| Compound | Symmetry | System | Theory | Surface formation energy [J/m^2] |
|---|---|---|---|---|
| Sc$_{2}$PdGa | Fm$\bar{3}$m | (331) facet | ML-r2SCAN | 1.4 |
| AlBe2AgS4 (110) | Pmn21 | - | ML-r2SCAN+rVV10 | 0.6 |
| Th$_{6}$InO | Pm$\bar{3}$ | (321) facet | ML-r2SCAN | 1.2 |
| AlSb$_{3}$O$_{6}$ | Cmc2$_{1}$ | (010) facet | ML-r2SCAN | 0.2 |